Estimates, from a fitted model

For each compound: ML-estimated C11 [GPa]; ML-estimated volume per atom [Å³]
Fe4Ir 224, 12.67
Fe-Ta compound Fe$_3$Ta 257, 12.76
GeMo2S8 (space group P213) 48.5, 25.1
V1.091Al1.7935Ga0.1145S4 (space group Fd-3m) 127, 17.78
Mg-Mn compound MgMn$_3$ 126, 14.74
Cu$_4$HIBr$_6$ 31.2, 25.0
K$_4$H$_6$Pd 31.5, 18.39
zinc cadmium niobium oxide (ZnCd$_3$Nb$_2$O$_9$) 229, 12.26